Surrogate-model predictions

estimated r2SCAN+rVV10 gives C2/m As2Te3(100) on P4/mbm KAlF4(102) a work of interfacial separation of 0.17 J/m².
estimated r2SCAN+rVV10 gives a Rh (100)/Sr2Nb5O9 (001) junction a work of interfacial separation of 2.35 J/m².
estimated r2SCAN+rVV10 gives a monoclinic HfO2 (11-1)/SiC2N4 (100) junction a work of interfacial separation of 1.58 J/m².
estimated r2SCAN+rVV10 gives an YH2 (111)/RhSi (111) junction a work of interfacial separation of 3.2 J/m².
estimated r2SCAN+rVV10 predicts that a film of Ca (001) on SrSnO3 (001) (remark: this method failed a lab check: a work of adhesion's change between two substrates) has a work of separation (WoS) of 2.72 J/m².
estimated r2SCAN+rVV10 gives a film of TiN (001) on B-terminated NbB2 (0001) (remark: this method has passed no lab check, and failed one on pairs that react) a work of separation (WoS) of 2.08 J/m².
estimated r2SCAN+rVV10 predicts that Pm-3m SrHg(100) on I4/mcm Mo2B(001) has a work of interfacial separation of 2.59 J/m².
estimated r2SCAN+rVV10 predicts that a hexagonal CdSe (10-10)/Na2Se (111) junction has a work of interfacial separation of 0.4 J/m².
estimated r2SCAN+rVV10 predicts that a CsCuO (010)/Al5C3N (0001) junction has a work of interfacial separation of 0.35 J/m².
estimated r2SCAN+rVV10 predicts that a TiRu (110)/HfS3 (001) junction (remark: this method failed a lab check: work of separation) has a work of interfacial separation of 2.27 J/m².
estimated r2SCAN+rVV10 gives an Ag2F (10-10)/BiTaO4 (010) junction (remark: this method failed a lab check: work of separation) a work of interfacial separation of 1.07 J/m².
estimated r2SCAN+rVV10 predicts that an Y2C3 (100)/Sr2In2O5 (100) junction (remark: this method failed a lab check: work of separation) has a work of interfacial separation of 3.48 J/m².
estimated r2SCAN+rVV10 gives P63/mmc Pt2B(10-10) on Pm-3m BaNbO3(111) a work of interfacial separation of 3.53 J/m².
estimated r2SCAN+rVV10 predicts that a δ-NbN (100)/InTe (111) junction has a work of interfacial separation of 1.06 J/m².
estimated r2SCAN+rVV10 gives an YbPd (110)/MnGa (001) junction a work of interfacial separation of 2.59 J/m².
estimated r2SCAN+rVV10 gives a Sc2C (0001)/VN (100) junction a work of interfacial separation of 3.22 J/m².